Surrogate-model predictions

With surrogate r2SCAN, we obtain for Mo atom at an interstitial site, q = 0 in AlAs (zinc-blende) an activation energy for migration of 1.49 eV.
With ML-HSE06, we obtain for the Ba_Hf-C_Hf pair in monoclinic HfO2 a pair binding energy at total charge -2 of 1.63 eV.
With ML-r2SCAN, we obtain for As substituting Ti and migrating via a Ti vacancy with charge -3 in TiO2 (rutile) a migration barrier of 2.14 eV.
With ML-estimated HSE06, we obtain for a single B atom replacing Zr and an interstitial Co atom on neighbouring sites in ZrSiO4 [I41/amd] a pair binding energy (B_Zr(0) + Co_i(+2) → B_Zr–Co_i(+2)) of 2.78 eV.
With estimated HSE06, we obtain for F on As's site next to Mg on Ga's site in cubic GaAs a E_B (neutral) of 2.11 eV.
Calculations on the Al_Ti-Ca_Sr complex in tetragonal SrTiO3 [I4/mcm] with ML-predicted HSE06 (remark: shallow levels aren't counted) yield a position of the +1/-1 level above the VBM of 0.42 eV.
Calculations on the Zn_Ga substitutional defect in the first coordination shell of one Sr atom in place of a host Ga atom in wurtzite GaN [P63mc] with ML-predicted HSE06 yield a binding energy associated with Sr_Ga(-1) + Zn_Ga(-1) → Sr_Ga–Zn_Ga(-2) of -0.41 eV.
With estimated r2SCAN, we obtain for Mo atom at an interstitial site in charge state +2 in Ge [Fd-3m] (diamond-cubic) a migration enthalpy of 1 eV.
With estimated HSE06, we obtain for a nearest-neighbor pair of Sr substituting for Ga and substitutional In on the Ga sublattice in β-Ga2O3 (remark: shallow levels aren't counted) a ε(0/-1) − E_V of 0.92 eV.
Calculations on a B_Ca substitution paired with an extra, interstitial F atom in fluorite CaF2 with ML-HSE06 (remark: shallow levels aren't counted) yield a transition level above valence band (0/-2) of 8.05 eV.
With ML-HSE06, we obtain for the first-neighbour pair formed by Mo at a site normally held by In and Si occupying one O site in bixbyite In2O3 (remark: shallow levels aren't counted) a +6/+3 level, VBM-referenced of 0.94 eV.
Calculations on the 1NN complex of a single Ca atom replacing Si with one N atom in place of a host O atom in quartz (SiO2) [P3221] with estimated HSE06 yield a binding energy (positive if they attract) (Ca_Si(0) + N_O(0) → Ca_Si–N_O(0)) of 2.66 eV.
Calculations on a nearest-neighbor pair of a hydrogen interstitial and zinc replacing a lanthanum atom in rhombohedral LaAlO3 with ML-predicted HSE06 yield a neutral binding energy of 5.79 eV.
With surrogate HSE06, we obtain for Hf on W's site next to Sc on W's site in bulk 2H-WSe2 a binding energy (positive if they attract) (Hf_W(0) + Sc_W(0) → Hf_W–Sc_W(0)) of 0.73 eV.
With ML-estimated HSE06, we obtain for substitutional In on the Zr site in the first coordination shell of C occupying one O site in HfZrO4 [Pc] (an ordered alloy) (remark: shallow levels aren't counted) a position of the +1/-1 level above the VBM of 3.29 eV.
Calculations on Fe on Y's site next to Se on O's site in bixbyite Y2O3 with surrogate HSE06 (remark: shallow levels aren't counted) yield a E(0/-1) − E_VBM of 3.12 eV.
With ML-predicted HSE06, we obtain for tantalum substituting for silicon next to a W_Si substitution in HfSiO4 [I41/amd] a fixed-charge binding energy for Ta_Si(-1) + W_Si(-3) → Ta_Si–W_Si(-4) of 0.27 eV.
With ML-estimated HSE06, we obtain for Ti substituting for La paired with Lu at a site normally held by La at nearest-neighbour distance in hexagonal La2O3 (remark: shallow levels aren't counted) a (+1/0) level measured from the valence band maximum of 3.91 eV.
Calculations on a manganese atom at an interstitial site paired with a manganese atom at an interstitial site in α-Al2O3 with surrogate HSE06 yield a binding energy for Mn_i(+1) + Mn_i(+2) → Mn_i–Mn_i(+3) of 0.18 eV.
With surrogate HSE06, we obtain for Cl at a site normally held by S adjacent to an extra Cu atom between lattice sites in tungstenite (WS2) [P63/mmc] a reaction energy gain for Cl_S(0) + Cu_i(0) → Cl_S–Cu_i(0) of 0.6 eV.
Calculations on Fe migration by the interstitial mechanism in Cu2O [Pn-3m] (cuprite, charge +1) with ML-estimated r2SCAN yield a migration barrier of 0.39 eV.
With estimated HSE06, we obtain for the first-neighbour pair formed by O substituting for C and interstitial Na in cubic diamond (C) (remark: shallow levels aren't counted) a ε(+2/+1) above the valence band maximum of 0.49 eV.
Calculations on the C_O-Zn_i pair in zincite (ZnO) with ML-predicted HSE06 yield a stabilization energy of the pair in C_O(-1) + Zn_i(+2) + e⁻ → C_O–Zn_i(0) of 2.17 eV.
With ML-HSE06, we obtain for Cu at an interstitial site immediately neighbouring an extra Mn atom between lattice sites in bulk hexagonal BN (remark: shallow levels aren't counted) a ε(+3/+2) referenced to the valence band edge of 1.13 eV.
Calculations on the Pt interstitial [+1] in BAs [F-43m] (zinc-blende) with ML-predicted r2SCAN yield a hopping barrier for long-range diffusion of 1.11 eV.
Calculations on the P_Te-Sn_Zn complex in ZnTe [F-43m] with surrogate HSE06 (remark: shallow levels aren't counted) yield a transition level for +1/-1 relative to the VBM of 1.3 eV.
Calculations on the nearest-neighbour configuration of an interstitial Ni atom and Cd occupying one Zr site in monoclinic ZrO2 with ML-predicted HSE06 (remark: shallow levels aren't counted) yield a CBM-referenced depth of ε(-1/-2) of 1.58 eV.
Calculations on the Si_Zn-Ti_Zn pair in crystalline InGaZnO4, with Ga and Zn ordered in rows with ML-predicted HSE06 yield a fixed-charge binding energy for Si_Zn(+2) + Ti_Zn(+2) → Si_Zn–Ti_Zn(+4) of -1.02 eV.
With ML-estimated HSE06, we obtain for In occupying one C site and the C_i defect side by side in 4H-SiC (remark: shallow levels aren't counted) a ε(+2/+1) measured down from the conduction band edge of 2.3 eV.
Calculations on the Lu_Si substitutional defect as a nearest neighbour of substitutional Zr on the Si site in β-Si3N4 [P63/m] with surrogate HSE06 yield a binding energy when E_F lies at the conduction band's bottom of -0.94 eV.
Calculations on the +2 state of Ti(i) in Si [Fd-3m] (diamond-cubic) with ML-predicted HSE06 yield a diffusion barrier of 1.54 eV.
With ML-predicted r2SCAN, we obtain for the -2 state of the W_Sc–V_Sc complex in bixbyite Sc2O3 a kinetic barrier to long-range diffusion of 3.21 eV.